Surrogate-model predictions

cubic TaN(100)/β′-TaRu(101) interface by ML-estimated r2SCAN+rVV10 => interfacial work of separation 4.1 J m⁻²
trigonal HfS₂(0001)/cubic Cs₂PtCl₆(111) interface by ML-estimated r2SCAN+rVV10 => interfacial work of separation 0.2 J m⁻²
antiperovskite Ti₃InN(100)/trigonal TiSe₂(0001) interface by ML-estimated r2SCAN+rVV10 => interfacial work of separation 1.7 J m⁻²
P-3m1 BaMg2As2(10-11) on P212121 BaGeO3(001) by ML-estimated r2SCAN+rVV10 => interfacial work of separation 0.6 J m⁻²
WC-type MoP(101̄0)/cubic GaAs(100) interface by ML-estimated r2SCAN+rVV10 (remark: this method failed a lab check: work of separation) => interfacial work of separation 1.2 J m⁻²
P6/mmm LaGa2(10-12) on Pm-3m TiIr3(110) by ML-estimated r2SCAN+rVV10 => interfacial work of separation 3.7 J m⁻²
orthorhombic Pt₂Ge₃(100)/hexagonal Ti₂InN(101̄0) interface by ML-estimated r2SCAN+rVV10 => interfacial work of separation 2.2 J m⁻²
P4/mmm TiAlN2(110) [rock salt (100)] on Imma BaPbO3(100) by ML-estimated r2SCAN+rVV10 (remark: this method failed a lab check: work of separation) => interfacial work of separation 3.6 J m⁻²
delafossite PtCoO₂(011̄2)/cubic TiC(100) interface by ML-estimated r2SCAN+rVV10 => interfacial work of separation 1.5 J m⁻²
cubic SrMg(100)/cubic AuZn(100) interface by ML-estimated r2SCAN+rVV10 => interfacial work of separation 2.6 J m⁻²
tetragonal Ba₂OTe(001)/tetragonal Ba₂PbO₄(001) interface by ML-estimated r2SCAN+rVV10 => interfacial work of separation 0.4 J m⁻²
orthorhombic HfSi₂(010)/δ-Ni₂Si(001) interface by ML-estimated r2SCAN+rVV10 => interfacial work of separation 4.3 J m⁻²
bcc W(100)/monoclinic ZrTe₃(101̄) interface by ML-estimated r2SCAN+rVV10 => interfacial work of separation 2.9 J m⁻²
CoAl(110) on top of Ti-terminated TiB₂(0001) by ML-estimated r2SCAN+rVV10 (remark: this method has passed no lab check, and failed one on pairs that react) => interfacial work of separation 4.9 J m⁻²
Fm-3m Cu(110) on P4/mbm Hf3Si2(100) by ML-estimated r2SCAN+rVV10 => interfacial work of separation 3.9 J m⁻²
hexagonal Ti₅Si₃(101̄1)/orthorhombic IrGe(101) interface by ML-estimated r2SCAN+rVV10 => interfacial work of separation 4.2 J m⁻²
η′-Cu₆Sn₅(100)/antifluorite Na₂Te(110) interface by ML-estimated r2SCAN+rVV10 (remark: this method failed a lab check: work of separation) => interfacial work of separation 0.7 J m⁻²
fcc Cu(100)/pyrochlore Bi₂Ru₂O₇(110) interface by ML-estimated r2SCAN+rVV10 => interfacial work of separation 2 J m⁻²
WC-type MoP(101̄1)/orthorhombic HfTe₅(010) interface by ML-estimated r2SCAN+rVV10 => interfacial work of separation 1 J m⁻²
cubic SrCl₂(111)/cubic CsPbBr₃(100) interface by ML-estimated r2SCAN+rVV10 => interfacial work of separation 0.3 J m⁻²
rhombohedral KSmS₂(0001)/cubic Tl₂PtCl₆(111) interface by ML-estimated r2SCAN+rVV10 => interfacial work of separation 0.4 J m⁻²
tetragonal Pd₄S(001)/rhombohedral GaF₃(101̄4) interface by ML-estimated r2SCAN+rVV10 (remark: this method failed a lab check: work of separation) => interfacial work of separation 0.8 J m⁻²
tetragonal CaMoO₄(101)/orthorhombic YCuS₂(100) interface by ML-estimated r2SCAN+rVV10 => interfacial work of separation 0.8 J m⁻²
cubic ErSb(100)/fcc Ni(111) interface by ML-estimated r2SCAN+rVV10 => interfacial work of separation 2.6 J m⁻²
Sr(001) on top of KMgF₃(110) by ML-estimated r2SCAN+rVV10 (remark: this method failed a lab check: a work of adhesion's change between two substrates) => interfacial work of separation 0.5 J m⁻²
hexagonal Pd₂Si(112̄1)/orthorhombic BaBr₂(001) interface by ML-estimated r2SCAN+rVV10 (remark: this method failed a lab check: work of separation) => interfacial work of separation 0.5 J m⁻²
cubic Sc₃InN(110)/B2 VTc(110) interface by ML-estimated r2SCAN+rVV10 => interfacial work of separation 2.8 J m⁻²
hexagonal TaB₂(101̄1)/cubic KCl(100) interface by ML-estimated r2SCAN+rVV10 (remark: this method failed a lab check: work of separation) => interfacial work of separation 0.5 J m⁻²
cubic NiMnSb(111)/hexagonal Dy(0001) interface by ML-estimated r2SCAN+rVV10 => interfacial work of separation 2.7 J m⁻²
tetragonal Hf₂Si(211)/delafossite PtCoO₂(011̄2) interface by ML-estimated r2SCAN+rVV10 => interfacial work of separation 3.9 J m⁻²
F-43m GaAs(111)B on P-3m1 CaCd2Sb2(0001) by ML-estimated r2SCAN+rVV10 => interfacial work of separation 1.1 J m⁻²
pyrochlore Bi₂Ru₂O₇(100)/cubic Ni₃Ge(110) interface by ML-estimated r2SCAN+rVV10 => interfacial work of separation 2.5 J m⁻²